None of the values below was calculated or measured; each is a machine-learned estimate of what the named method would yield. Some random noise has been added.

Applied to Ti at a site normally held by Si and the H interstitial side by side in Si (Fd-3m), surrogate HSE06 gives the pair binding energy (energy of the isolated neutral defects minus that of the neutral pair) as 1.4 eV.
For Mg(0001) bonded to LiF(110) (rock salt structure) with 7.7e14 Si atoms per square centimetre in between (remark: not checked against measurements), the surrogate r2SCAN work of separation after relaxation is 0.8 J/m2.
In surrogate r2SCAN, the relaxed work of adhesion associated with Al3Sc(111) on B-ended HfB2(0001) (aluminium diboride structure) with 1.1e15 atoms/cm² of C where the two meet (remark: not checked against measurements) is 1.7 J/m2.
As for an interstitial Fe atom as a nearest neighbour of an extra H atom between lattice sites in Ge (Fd-3m) (remark: all defects neutral), the pair binding energy with surrogate HSE06 comes out at 2.10 eV.
The predicted defect-pair binding energy for a single Bi atom replacing Ge directly beside the H_i defect in quartz-type GeO2 (remark: all defects neutral), using surrogate HSE06, is about 2.14 eV.
Next is the complex formed when an extra N atom between lattice sites joins a cluster of three Te substituted next to a vacancy in germanium, where surrogate HSE06 puts the interstitial binding energy (relative to the existing neutral cluster and a distant neutral interstitial, positive if bound) at 1.1 eV.
Here the pairwise binding energy for interstitial S and interstitial Al in adjacent positions in the SiGe, ordered as zinc blende (the real alloy is random) lattice (remark: all defects neutral) is given by surrogate HSE06 as 1.3 eV.
Modelling the complex formed when interstitial Ni joins the vacancy-centred CV cluster in germanium (remark: all defects neutral) with surrogate HSE06, one finds that the incremental interstitial binding energy is 3.50 eV.
With the surrogate r2SCAN functional, the interfacial work of separation for Sr-ended cubic perovskite-type SrMoO3(001) covered first with 5.1 atoms/nm² of F and then with Cu(111) (remark: not checked against measurements) works out to about 0.37 J/m2.
The table lists the surrogate r2SCAN interfacial segregation energy for an interstitial N atom at the interface of Ge(110) with an overlayer of CoSi2 (remark: an idealized interface) as -1.91 eV.
Property: binding energy (separated minus paired, all defects neutral); system: a complex of Cr on the W sublattice and an interstitial Nb atom at nearest-neighbour separation in WSe2 (P63/mmc); surrogate HSE06 value: 3.36 eV.
Entry for a single Fe interstitial sitting between the Al film and the Ge(001) surface (remark: an idealized interface): surrogate r2SCAN dopant segregation energy (positive if the dopant prefers the semiconductor interior to every interface site) = about -3.9 eV.
With surrogate r2SCAN, the separation energy per unit area (after relaxation, impurity kept on the side that minimizes the energy) for Co(0001) on LiF(001) (rock salt structure) with 3.2 B atoms per square nanometre where the two meet (remark: not checked against measurements) is 0.28 J/m².
